Surrogate-model predictions

## monoclinic hafnium dioxide (P21/c), substitutional Al impurity at the Hf site paired with a substitutional As impurity at the O site
surrogate HSE results
remark: shallow levels aren't counted
(0/+2) level relative to the valence band maximum: 2.77 eV